Machine-learning estimates, not calculations

Crystal, Theory, Remark, Work per unit area to separate the interface into two free surfaces [J/m²]
Ir4Si5(10-1) (P2_1/m)/HfO2(101) (P4_2/nmc) stack, ML-estimated r2SCAN+rVV10, this method failed a lab check: work of separation, 1.43